| Formula | Symmetry | Theory | Result |
|---|---|---|---|
| TiTa2Au2C2 | P-1 | ML-r2SCAN | intraband plasma frequency 3.75 eV |
| hexagonal Y₆PtBi₂ intermetallic | P6̄2m | ML-r2SCAN+rVV10 | intraband plasma frequency 2.09 eV |
| tetragonal Nb₅In₂As (niobium indium arsenide) | I4/mcm | ML-r2SCAN | r2SCAN plasma frequency 2.63 eV |
| tetragonal AuRhAgGa₂ intermetallic | I4̄m2 | ML-r2SCAN | intraband plasma frequency 5.88 eV |
| Y7GaS5 | Cmcm | ML-r2SCAN | intraband plasma frequency 2.51 eV |
| Y5NiS4 | P4/mbm | ML-r2SCAN | intraband plasma frequency 2.77 eV |
| cubic CrFeRuAl intermetallic | F4̄3m | ML-r2SCAN | intraband plasma frequency 2.60 eV |
| orthorhombic La₃MnNb₃MoC₄ | Cmcm | ML-r2SCAN | intraband plasma frequency 2.26 eV |
| triclinic ScCoRu₂C (scandium cobalt ruthenium carbide) | P1 | ML-r2SCAN | intraband plasma frequency 2.44 eV |
| V4SiC2As | P-6m2 | ML-r2SCAN | intraband plasma frequency 3.83 eV |
| tetragonal LaSe₂GeP | I4mm | ML-r2SCAN | intraband plasma frequency 3.09 eV |
| tetragonal VCoRuSn intermetallic | I4̄m2 | ML-r2SCAN | intraband plasma frequency 2.37 eV |
| cubic La₄Sc₆Mn₃Be₂Sn₁₀ | Pm3̄ | ML-r2SCAN | intraband plasma frequency 1.46 eV |
| tetragonal La₂Pd₄PtSn₃ intermetallic | P4/mmm | ML-r2SCAN | intraband plasma frequency 4.35 eV |
| Zr2Ga2Al | C2/m | ML-r2SCAN | intraband plasma frequency 3.04 eV |
| rhombohedral Sr₁₂AlCuAg₁₀ intermetallic | R3̄c | ML-r2SCAN | intraband plasma frequency 2.76 eV |
| LiVZn8Ga2 | P4/nbm | ML-r2SCAN | intraband plasma frequency 3.79 eV |
| tetragonal TiVAsCSe | I4̄m2 | ML-r2SCAN+rVV10 | intraband plasma frequency 2.94 eV |
| tetragonal Mg₂AlMo₆Pd₁₈Pt₉ | P4/mmm | ML-r2SCAN | intraband plasma frequency 3.43 eV |
| tetragonal CoNi₄Zn intermetallic | P4/mmm | ML-r2SCAN | intraband plasma frequency 5.95 eV |
| cubic YRu₄Ca₁₂ intermetallic | Im3̄ | ML-r2SCAN | intraband plasma frequency 2.05 eV |
| tetragonal AgBe₇Sn₈As₁₆ (silver beryllium tin arsenide) | I4̄ | ML-r2SCAN+rVV10 | intraband plasma frequency 2.07 eV |
| trigonal Nb₃As₂S₂ | P3̄m1 | ML-r2SCAN+rVV10, from the Fermi surface | average plasma frequency ω_p 3.14 eV |
| tetragonal LiPd₄O₅ (lithium palladium oxide) | P4₂/mmc | ML-r2SCAN | intraband plasma frequency 1.93 eV |
| Sr2MgAg3Ge4 | P-4m2 | ML-r2SCAN | intraband plasma frequency 4.56 eV |
| Nb2Cr4Ge3C3 | C2/c | ML-r2SCAN | intraband plasma frequency 2.20 eV |
| orthorhombic CuY₂Hf₂Te₅S₂ | Immm | ML-r2SCAN | intraband plasma frequency 2.55 eV |
| orthorhombic Y₃GeBi | Cmcm | ML-r2SCAN+rVV10 | intraband plasma frequency 2.20 eV |
| tetragonal La₂ZrIrP₂O₂ | P4̄m2 | ML-r2SCAN | intraband plasma frequency 2.71 eV |
| cubic Sr₃Al₄Sn₄ intermetallic | I4̄3m | ML-r2SCAN | intraband plasma frequency 1.85 eV |
| orthorhombic SrMg₇Zn₅ intermetallic | Imm2 | ML-r2SCAN | intraband plasma frequency 4.99 eV |
| orthorhombic La₂PdF (lanthanum palladium fluoride) | Amm2 | ML-r2SCAN | intraband plasma frequency 3.42 eV |